Predictions of a model fitted to DFT for real and hypothetical materials (not simulated directly)

ML-DFT (r2SCAN) gives NbAl2 in P4/nmm a ΔH$_{f}$ of -0.31 eV per atom.
ML-DFT (r2SCAN) gives LiBa$_{3}$IrO$_{6}$ (lithium barium iridium oxide) in R$\bar{3}$c, #167 an electron band mass of 7.9 m_0.
ML-DFT (r2SCAN) predicts that the (001) surface of SeSi6 in Cmcm has an E$_{surf}$ of 0.73 J m⁻².
ML-HSE06 with spin–orbit coupling predicts that the interface of Al$_{0.75}$In$_{0.25}$As with Ge$_{0.875}$Si$_{0.125}$, (001) orientation, at the in-plane lattice constant of In$_{0.375}$Ga$_{0.625}$As (remark: this method failed a lab check) has a barrier height for electrons going from In$_{0.25}$Al$_{0.75}$As to Si$_{0.125}$Ge$_{0.875}$ of -0.46 eV.
ML-DFT (r2SCAN) gives La6Fe4B22C in P21/c an estimated bandgap energy of 0.00 eV.
ML-r2SCAN+rVV10 predicts that a (010) slab of ScReO$_{4}$(CO$_{3}$) in Pca2$_{1}$, #29 has an ionisation energy of 8.57 eV.
ML-r2SCAN+D3 gives amorphous Ge$_{43}$Te$_{52}$Se$_{5}$ (at.%) (remark: a learned potential made the glass) a per-atom formation energy of 0.03 eV per atom.
ML-r2SCAN+U predicts that CaSb$_{7}$Ni$_{16}$O$_{32}$ in I$\bar{4}$2m, #121 has a shear modulus of 65 GPa.